Crystal & Space group & Functional & Position of the strongest infrared absorption band [cm⁻¹] \\
\hline
C₁₃H₁₂AgN₃S₂ & P1̄, No. 2 & ML-r²SCAN & 1885 \\